Neural-network predictions for materials that may not exist:

ML-hybrid DFT (HSE06) run on SbNiPaO6 in #102 finished: refractive index = 2.1
ML-hybrid DFT (HSE06) run on Pr3Zn4As6N9O in #1 finished: refractive index = 2.7
ML-hybrid DFT (HSE06) run on BaMnF4 in #9 finished: refractive index = 1.52
ML-hybrid DFT (HSE06) run on GeTc2O4Cl2 in Pnma finished: refractive index = 2.1
ML-DFT (r2SCAN) run on LiScSb2O7 in #5 finished: refractive index = 1.9
ML-r²SCAN+U and HSE06 run on Ca2Mn3O8 in C2/m finished: refractive index = 2.2
ML-r²SCAN+U and HSE06 run on Sr3YGa2O8 in #1 finished: refractive index = 1.8
ML-r²SCAN and r²SCAN+rVV10 run on In(NH3)(NH2)Br2 in P21/c finished: refractive index = 1.8